formula & space group & case & method & remark & result \\
\hline
GaP$_{0.25}$As$_{0.75}$/In$_{0.0625}$Al$_{0.9375}$As$_{0.6875}$P$_{0.3125}$ heterostructure, strained to GaAs (001) & - & - & ML-HSE06+SOC & this method failed a lab check & electron barrier from the first layer into the second -0.13 eV \\
LiBa$_2$GaO$_4$ & P3$_2$21 & - & ML-DFT-r2SCAN & without LO-TO splitting & highest zone-center phonon frequency 698 cm-1 \\
TaPd$_2$/AlP (110) & - & - & ML-DFT-r2SCAN & - & interface energy 0.80 J/m² \\
cubic Ag (100)/SiC (110) (F$\bar{4}$3m) stack & - & - & ML-r2SCAN+rVV10 & this method failed a lab check & work of separation 1.86 J/m² \\
orthorhombic ZrGe$_2$ (010)/cubic InSb (100) & - & - & ML-r2SCAN+rVV10 with HSE06 band edges & this method failed a lab check & electron barrier -0.07 eV \\
Cu$_2$HfI$_6$ & Pmm2 & - & ML-r2SCAN+rVV10 & - & hole mass 1.30 m_e \\
In0.5Ga0.5P/AlAs0.75Sb0.25 on GaAs(001) & - & - & ML-HSE06+SOC & this method failed a lab check & hole barrier from the first layer into the second -0.43 eV \\
Ba$_2$YPuO$_6$ & I4/m & - & ML-r2SCAN+U & - & predicted band gap 2.04 eV \\
AgAu2NbTe4 & P-42m & - & ML-DFT-HSE06 & - & predicted band gap 1.41 eV \\
hexagonal NiSb (0001)/tetragonal AlGaAs$_2$ (112) [zincblende (110)] & - & - & ML-r2SCAN+rVV10 with HSE06 band edges & this method failed a lab check & electron barrier 1.03 eV \\
PdCo$_4$Ir$_6$(112) surface & I$\bar{4}$2m & - & an ML model of the study of adsorption in HSE06+D4 (starting from r2SCAN+rVV10's structures) & - & adsorption energy of CO by HSE06+D4 -2.52 eV \\
Mg2ZnAs2 & Pccm & at 300 K & ML-DFT-r2SCAN & - & isotopically pure lattice thermal conductivity 1.59 W/(m K) \\